Machine-learning estimates for real and hypothetical materials.

Crystal  Space group  Functional  RI (long-wavelength limit)
ZrMnZn2O6  P21/c, #14  ML-r2SCAN+U shifted to the HSE06 gap  2.30